## V3SbTe2 (P63/mmc)
ML-r2SCAN+rVV10 results
permittivity at 633 nm (ε1): 9

## Pd6ZnW (Cmmm)
ML-r2SCAN results
permittivity at 633 nm (ε1): -2

## Ca2Ga3Ni2Pd (R-3)
ML-r2SCAN results
permittivity at 633 nm (ε1): -6

## HfZrZn2Ga (Amm2)
ML-r2SCAN results
permittivity at 633 nm (ε1): 2